| crystal | symmetry | case | method | remark | result |
|---|---|---|---|---|---|
| Rb2HSbBr6 | Fm-3m | - | ML-r2SCAN+rVV10 | - | E(VB) − E(VB−1) 0.69 eV |
| Mg2MoPt9 | P4/mmm | - | ML-r2SCAN meta-GGA | - | min. plasma freq. 2.7 eV |
| Ir4PdAl5 | P4/mmm | - | ML-r2SCAN meta-GGA | - | volume-normalised absorption cross-section of a small spherical particle in water over 400–700 nm 20 μm²/μm³ |
| La-Ru-In compound La<sub>3</sub>Ru<sub>2</sub>In<sub>3</sub> | C2/m | - | ML-r2SCAN meta-GGA | - | DOS at the Fermi level (SOC included) 0.51 per eV per atom |
| K3Tl2Br9 | P-3m1 | - | ML-r2SCAN+rVV10 | - | estimated smallest same-k valence-to-conduction gap with SOC 0.7 eV |
| ordered Ta<sub>0.5</sub>Nb<sub>0.5</sub>Mo<sub>3</sub> | P4/mmm | - | ML-r2SCAN meta-GGA | - | lightness in the CIE L*a*b* color space 81 |
| SrV3O8 | P21/m | - | ML-r2SCAN+U | - | conduction-band density-of-states effective mass 7 m0 |
| In-Ga compound In<sub>2</sub>Ga | I4/mmm | - | ML-r2SCAN meta-GGA | - | vibrational free energy F<sub>vib</sub> at T = 50 K 11 meV/atom |
| K2NaBe2F7 | P-421m | - | ML-r2SCAN meta-GGA | - | m<sub>h</sub>* (ab plane) 19 m0 |
| Ba2ZnTc3Al4 | #115 | - | ML-r2SCAN meta-GGA | - | incompressibility K 61 GPa |
| Ca<sub>3</sub>B<sub>2</sub>N<sub>4</sub> | C2/m | - | ML-r2SCAN meta-GGA | - | universal elastic anisotropy (A<sub>U</sub>) 1.6 |
| tetragonal CdZnTe<sub>2</sub>(100) [zincblende (110)]/rock-salt MgO(100) heterointerface | - | - | ML-r2SCAN+rVV10 with HSE06 band edges | - | conduction band discontinuity ΔE<sub>c</sub> (positive if higher in the film) -3.9 eV |
| gallium nitride (GaN) | P6<sub>3</sub>mc | carbon substituting for nitrogen (C<sub>N</sub>), Δμ at the growth limit of lowest defect ΔH<sub>f</sub> | ML-r2SCAN with HSE06 band edges | further charges may be stable | formation energy (charge +2, Fermi level at VBM) 2.6 eV |
| MgPt<sub>2</sub>S<sub>3</sub> (magnesium platinum sulfide) | P-3m1 | - | ML-r2SCAN meta-GGA | - | vibrational free energy F<sub>vib</sub> at T = 1000 K -330 meV/atom |
| cubic InSb(110)/monoclinic PbTi<sub>3</sub>O<sub>7</sub>(001) | - | - | ML-r2SCAN+rVV10 | - | closest atomic contact across the interface 2.1 Å |
| C16H17PO4SMg | P21 | - | ML-r2SCAN meta-GGA | - | r2SCAN band gap without spin-orbit coupling 3.2 eV |